# Output of a DFT surrogate for known or invented materials (not calculations)

an ML model of a dielectric-dependent hybrid with spin–orbit coupling run on β-AlGaO3/β-In0.5Ga1.5O3 on β-Al1.25Ga0.75O3(010) (remark: this method failed a lab check) finished: electron barrier from the first layer into the second = -1.77 eV